Estimated by a model fitted to DFT

| Formula | Theory | Remark | Result |
|---|---|---|---|
| I41md NbAs(103) on Fm-3m AgBr(110) | ML-predicted r2SCAN+rVV10 | this method failed a lab check: work of separation | separation work 0.85 J/m^2 |
| V(110) on top of Ta6S(100) | ML-predicted r2SCAN+rVV10 | - | separation work 4.27 J/m^2 |
| P63/mcm Hf5Ge3(10-10) on Pnma NdGaO3(001) | ML-predicted r2SCAN+rVV10 | this method failed a lab check: work of separation | separation work 3.12 J/m^2 |
| Zn(0001)/KTaO3(110) (cubic perovskite type) stack | ML-predicted r2SCAN+rVV10 | this method failed a lab check: a work of adhesion's change between two substrates | ideal work of separation (W_sep) 0.61 J/m^2 |
| ZrPtGe(001) on top of In(101) | ML-predicted r2SCAN+rVV10 | - | separation work 2.27 J/m^2 |
| Ta2Ni(211) on top of V2AlC(0001) | ML-predicted r2SCAN+rVV10 | - | separation work 5.36 J/m^2 |
| Ag2ZnSiS4(010) on top of TlInS2(0001) | ML-predicted r2SCAN+rVV10 | - | separation work 0.35 J/m^2 |
| Ti3AlC2(0001) on top of ScRh3(111) | ML-predicted r2SCAN+rVV10 | - | separation work 4.67 J/m^2 |
| HfB2(0001) on top of ZrMo2(111) | ML-predicted r2SCAN+rVV10 | - | separation work 7.48 J/m^2 |
| Cmc21 Sr2Nb2O7(010) on P-4m2 InGaP2(112) [zincblende (110)] | ML-predicted r2SCAN+rVV10 | - | separation work 0.87 J/m^2 |
| CdZnTe2(001) [zincblende (100)] on top of CsGeI3(11-20) | ML-predicted r2SCAN+rVV10 | - | separation work 0.19 J/m^2 |
| P-3m1 PtSe2(0001) on P63/mmc Pm(0001) | ML-predicted r2SCAN+rVV10 | - | separation work 2.6 J/m^2 |
| Fm-3m Pt(111) on Fm-3m YB12(110) | ML-predicted r2SCAN+rVV10 | - | separation work 4.15 J/m^2 |
| NiSi2(110) on top of ScAuSn(110) | ML-predicted r2SCAN+rVV10 | this method failed a lab check: work of separation | separation work 2.11 J/m^2 |
| Ta(110) on top of BaSnF6(11-20) | ML-predicted r2SCAN+rVV10 | this method failed a lab check: work of separation | separation work 2.6 J/m^2 |
| R-3m CsICl2(01-12) on Pna21 BiInO3(010) | ML-predicted r2SCAN+rVV10 | - | separation work 0.49 J/m^2 |